Surrogate-model predictions

crystal & method & remark & work of separation [J/m²] \\
\hline
film of Ti(10-10) on CoSi(110) & ML-estimated r2SCAN+rVV10 & - & 4.4 \\
film of V2O5(001) on Ac2O3(0001) & ML-estimated r2SCAN+rVV10 & - & 1.76 \\
Ti(0001) on a Ti-terminated CaTiO3(010) (orthorhombic perovskite type) substrate & ML-estimated r2SCAN+rVV10 & this method failed a lab check: a work of adhesion's change between two substrates & 3.13 \\
film of Mo3Ge(100) on Au(111) & ML-estimated r2SCAN+rVV10 & - & 2.97 \\
Au(111) on a Zr-terminated CaZrO3(010) (orthorhombic perovskite type) substrate & ML-estimated r2SCAN+rVV10 & this method failed a lab check: a work of adhesion's change between two substrates & 1 \\
film of PdS(101) on DyNiSb(110) & ML-estimated r2SCAN+rVV10 & - & 2.27 \\
film of GaAs(110) on AlInAs2(100) [zincblende (110)] & ML-estimated r2SCAN+rVV10 & - & 1.77 \\
film of ThTe(110) on Mo3Ge(110) & ML-estimated r2SCAN+rVV10 & - & 3.33 \\
Fm-3m ErSb(100) on Fm-3m PbSe(100) & ML-estimated r2SCAN+rVV10 & this method failed a lab check: work of separation & 1.09 \\
film of Mo3Al2C(100) on K2PtCl6(100) & ML-estimated r2SCAN+rVV10 & this method failed a lab check: work of separation & 1.22 \\
film of Co2B(101) on cubic TaN(100) & ML-estimated r2SCAN+rVV10 & - & 3.42 \\
film of Na2Se(111) on ZnSe(110) & ML-estimated r2SCAN+rVV10 & - & 0.26 \\
film of Cu3PSe4(010) on hexagonal ZnS(10-10) & ML-estimated r2SCAN+rVV10 & - & 0.54 \\
P-6m2 NbN(10-10) on I-42d CuGaSe2(101) & ML-estimated r2SCAN+rVV10 & this method failed a lab check: work of separation & 0.89 \\
Os(0001) on a WB(110) (α-MoB type) substrate & ML-estimated r2SCAN+rVV10 & this method has passed no lab check, and failed one on pairs that react & 4.68 \\
CuAu(101) on Y2O3(110) (bixbyite structure) & ML-estimated r2SCAN+rVV10 & this method failed a lab check: a work of adhesion's change between two substrates & 1.04 \\
film of TaN(10-10) [P-6m2] on InGaO3(0001) & ML-estimated r2SCAN+rVV10 & this method failed a lab check: work of separation & 1.11 \\
film of TaO2(100) on Rb2O(100) & ML-estimated r2SCAN+rVV10 & this method failed a lab check: work of separation & 0.55 \\
film of Sr(10-10) on GdTaO4(11-1) & ML-estimated r2SCAN+rVV10 & this method failed a lab check: work of separation & 1.14 \\
Ag(001) on a TiSi(210) (FeB type) substrate & ML-estimated r2SCAN+rVV10 & this method has passed no lab check, and failed one on pairs that react & 2.12 \\
Im-3m K(110) on P2/c ZnWO4(110) & ML-estimated r2SCAN+rVV10 & this method failed a lab check: work of separation & 1.58 \\
film of CoSn2(110) on LuIr2(111) & ML-estimated r2SCAN+rVV10 & - & 3.3 \\
film of HfSiS(001) on Ni3Si(100) & ML-estimated r2SCAN+rVV10 & - & 2.53 \\
film of Sm(0001) on Mo3Te4(10-11) & ML-estimated r2SCAN+rVV10 & - & 2.21 \\
film of In(110) on TaTe4(100) & ML-estimated r2SCAN+rVV10 & - & 0.72 \\
R-3m As(0001) on Pnma BaCeO3(010) & ML-estimated r2SCAN+rVV10 & this method failed a lab check: work of separation & 0.56 \\
film of Ti2Se(100) on NbGe2(10-10) & ML-estimated r2SCAN+rVV10 & - & 3.24 \\
film of hexagonal Co(10-11) on PtSi(011) & ML-estimated r2SCAN+rVV10 & - & 3.34 \\
film of SrTa2O6(100) on Li3Sb(110) & ML-estimated r2SCAN+rVV10 & - & 0.93 \\
P-62m TaN(10-10) on Fm-3m ThGe(100) & ML-estimated r2SCAN+rVV10 & - & 3.06 \\
Pt(001) on a ZrO2-terminated BaZrO3(001) (cubic perovskite type) substrate & ML-estimated r2SCAN+rVV10 & this method failed a lab check: a work of adhesion's change between two substrates & 1.59 \\
Cu(111) on an In2O3(110) (bixbyite structure) substrate & ML-estimated r2SCAN+rVV10 & this method failed a lab check: a work of adhesion's change between two substrates & 1.68 \\